ML-DFT-r2SCAN predicts that non-crystalline Fe-Ta-Al (40 at.% Ta and 16 at.% Al, balance Fe) (remark: a learned potential made the glass) has a density of 11.51 g/cm³.

ML-r2SCAN+rVV10 gives Ge-Te-P-Ga glass (26 at.% Te, 24 at.% P and 14 at.% Ga, balance Ge) (remark: a learned potential made the glass) a density of 4.89 g/cm³.

ML-r2SCAN+rVV10 predicts that Te-Se-In glass (29 at.% Se and 21 at.% In, balance Te) (remark: a learned potential made the glass) has a density of 5.60 g/cm³.

ML-r2SCAN+rVV10 predicts that S-Te-As glass (20 at.% Te and 4 at.% As, balance S) (remark: a learned potential made the glass) has a density of 3.08 g/cm³.